Neither calculated nor measured, every value below is a machine-learned model's estimate of what the named method would find. Some random noise has been added.

Entry for Br on O's site next to interstitial Sc in MgO (Fm-3m): ML-estimated HSE06 complex binding energy for neutral pair from neutral constituents (positive if bound) = about 0.22 eV.
With exchange and correlation described by ML-estimated HSE06, the complex binding energy (positive means attraction) for neutral pair from neutral constituents for a Ta–H defect pair (Ta_Sc–H_i) in cubic scandium sesquioxide (Ia-3) is about 1.3 eV.
What does ML-estimated HSE06 give for the binding energy (neutral pair from neutral constituents, positive if bound) of aluminum at a substitutional site adjacent to a zinc interstitial (Al_{C}–Zn_{i}) in cubic diamond (C)? 6.7 eV.
The binding energy (positive if they attract) (between neutral defects) that ML-estimated HSE06 assigns to the Zr–W complex (Zr(i)–W(Ca)) in cubic CaF2 is about 2.2 eV.
ML-estimated HSE06 E_bind for neutral pair from neutral constituents (positive if bound) for the Hf-H pair (Hf_i–H_P) in gallium monophosphide: 2.72 eV.
Estimated pair binding energy (positive = bound) for neutral defects for a substitutional P impurity at the O site neighboring Na in an interstitial position (P_O–Na_i) in InGaZnO4 (IGZO) (#10, compositionally ordered alloy) (ML-estimated HSE06): about 1.81 eV.
Note that the ML-estimated HSE06 pairing energy (neutral pair from neutral constituents, positive if bound) for a pair made of the Cd vacancy and a Ge atom occupying a Cd lattice site in cubic CdTe is 1.6 eV.
System: As on O's site next to Cl on O's site in α-Al2O3 (R-3c); functional: ML-estimated HSE06; binding energy Eb for neutral pair from neutral constituents (> 0 is attractive): 4.4 eV.
This section concerns a nearest-neighbor Ag_i–Au_i pair in zircon-type hafnium silicate, whose complex binding energy for neutral defects (> 0 is attractive) in ML-estimated HSE06 is about 3.38 eV.
The ML-estimated HSE06 data give the neutral complex binding energy for an extra titanium atom on the monolayer and the chlorine-on-S substitution in adjacent positions in the monolayer MoS2 lattice as 3.4 eV.
System: the Se vacancy paired with the molybdenum-on-W substitution at nearest-neighbour distance in monolayer WSe2 (remark: all defects neutral); functional: ML-estimated HSE06; binding energy: 0.0 eV.
ML-estimated HSE06 puts the binding energy (positive if they attract) (between neutral defects) for Pt on Zn's site next to interstitial vanadium in wurtzite ZnO (P63mc) at 4.30 eV.
The binding energy (positive if they attract) (between neutral defects) for the Au_Zr–Sb_O complex in zircon (ZrSiO4), according to ML-estimated HSE06, is about 5.73 eV.
The ML-estimated HSE06 data give the binding energy of the complex for neutral defects (positive if bound) for a Cr-on-Hf substitution complexed with a Hf vacancy in ferroelectric orthorhombic HfO$_{2}$ as 1.9 eV.
Within the ML-estimated HSE06 approximation, the binding energy of the complex (neutral defects, positive = bound) for the (Ta_i–N_O) defect complex in rutile SnO2 takes the value 3.5 eV.
Applied to a pair made of carbon at the oxygen position and an oxygen vacancy in ceria (CeO2) (Fm-3m), ML-estimated HSE06 gives the binding energy (neutral defects, energy cost of separating the pair) as 1.7 eV.
